Values estimated by a neural network.

Calculations on the Ta (110)/W₂B (101) (CuAl2 type) interface with ML-r2SCAN+rVV10 (remark: this method failed a lab check) yield a work of separation of 5.46 J/m².
Calculations on the (001) surface plane of tetragonal HfCoNiSi₂ in I4̄m2 with ML-BEEF-vdW, on RPBE's structures yield an adsorption energy of CH3 by BEEF-vdW of 0.13 eV.
With ML-DD-RSH-CAM, we obtain for Zr on In's site in LiInCr2O8 in R3m (remark: further charges may be stable) a transition level above valence band (+1/0) of 3.43 eV.
Calculations on 1L ZrNCl on an Ag (111) electrode with ML-r2SCAN+rVV10 with HSE06 band edges (remark: this method failed a lab check) yield an electron barrier of 0.12 eV.
Calculations on the (110) surface plane of tetragonal Ba₅YZr₃Te₆S in P4̄2m with ML-r2SCAN+rVV10 yield a surface energy of 0.60 J/m².
With ML-r2SCAN+rVV10, we obtain for Ni(001) on Mo2C(101) (ζ-Fe2N structure) (remark: this method failed a lab check) a work of separation of 4.32 J/m².
With ML-DFT (r2SCAN), we obtain for the (132̄) surface plane of monoclinic La₂Ru₂B₂C in C2/m a work function of 3.26 eV.
With ML-r2SCAN and r2SCAN+rVV10, we obtain for rhombohedral Na₂Cr₂Bi₂Te₃S₆ in R3 an electronic permittivity of 11.1.